Surrogate-model predictions

bcc V(111)/α-GaGeTe(0001) / surrogate r2SCAN+rVV10 (remark: this method failed a lab check: work of separation) / work of separation W_sep: 1.8 J/m²
β′-NbRu(101)/tetragonal LuPO4(100) / surrogate r2SCAN+rVV10 (remark: this method failed a lab check: work of separation) / work of separation W_sep: 1.2 J/m²